Source of all values: a machine-learned model estimating the named method's output, not calculations or measurements. Some random noise has been added.

The estimated r2SCAN functional places the segregation energy (minimum dopant energy over interface sites minus its energy within the semiconductor) for the Cr_i defect at the junction of RhSi and Ge(001) (remark: an idealized interface) at -1.9 eV.
Estimated HSE06 | the Fe_La substitutional defect in the first coordination shell of a single Cu interstitial in LaAlO3 (R-3c) | defect-pair binding energy (all species neutral, positive for attraction) | 3.2 eV
Property: interfacial work of separation; system: NiAl(110) in contact with rhenium diboride-type ReB2(11-20) across an interface containing 6.7 atoms/nm² of Cl (remark: this method has passed no lab check, and failed one on pairs that react); estimated r2SCAN+rVV10 value: 0.83 J/m².
The defect-defect binding energy that estimated HSE06 assigns to an interstitial Cu atom in the first coordination shell of a single Ni interstitial in GaN (remark: all defects neutral) is about 1.5 eV.
System: Si at a site normally held by Ge at the boundary between Ge(001) and a film of Lu5Si3 (relaxed from COD 7222809) (remark: an idealized interface); functional: estimated r2SCAN; minimum segregation energy (interface minus semiconductor interior, at the most favourable site): -0.1 eV.
For the attachment energy (one extra neutral interstitial joining a neutral cluster, positive if bound) for the defect in silicon made by adding the Mn_i defect to a complex of one vacancy and two N on adjoining lattice sites, the estimated HSE06 value is about 2.0 eV.
Property: binding energy (separated minus paired, all defects neutral); system: the 1NN complex of a single Ge vacancy with Zn at an interstitial site in germanium; estimated HSE06 value: 3.59 eV.
The estimated HSE06 functional places the pair stabilization energy (energy saved by combining two neutral defects into a neutral complex) for Ni substituting for Ga with the W interstitial as its nearest neighbour in GaAs (F-43m) at 1.7 eV.
The table lists the estimated HSE06 pairwise binding energy for Al on the Si sublattice adjacent to an interstitial Ta atom in Si (Fd-3m) (remark: all defects neutral) as 1.8 eV.
The complex binding energy (sum of the two neutral formation energies minus that of the neutral pair) for Sc2O3 with P at a site normally held by O sitting right next to one vanadium atom in an interstitial position, according to estimated HSE06, is 4.0 eV.
Estimated r2SCAN predicts the relaxed work of separation (cost per unit area of detaching the film, with the impurity on the more favourable face) for NiAl(110) bonded to FeB-type TiB(101) with Zr at a coverage of 0.17 ML in between (remark: not checked against measurements) to be 2.27 J/m2.
